A fitted model's guesses for materials that may not exist (not calculations):

According to ML-r²SCAN+rVV10 with HSE06 band edges, Pbcm CaNb2O4(100) on P42/nmc HfO2(001), fit 2 has a valence band offset (CaNb2O4 relative to HfO2) of 5.04 eV.

According to ML-r²SCAN, Pt2Y3Zn in P-62m has a plasma energy of 3.17 eV.

At the ML-r²SCAN level, CsNbTe2 in P63/mmc shows an electronic dielectric permittivity εel (r2SCAN meta-GGA) of 12.8.

At the ML-r²SCAN level, InLaMoY16Zn in P2/m shows a plasma energy of 1.41 eV.

According to ML-r²SCAN+U, BaF4Ni in I4/mcm has a hole effective mass of 13.0 m_e.

At the ML-r²SCAN level, GdMgO4Sc in Pnma (remark: without LO-TO splitting) shows a highest-frequency Γ mode without LO–TO splitting of 694 cm-1.

At the ML-HSE level, CIn2NNb4 in P-3m1 shows a predicted energy gap of 0.00 eV.

At the ML-r²SCAN level, the interface between crystalline ZrAgC2 and a-HfO2 (remark: a learned potential made the glass; this method failed a lab check) shows an effective work function of 3.86 eV.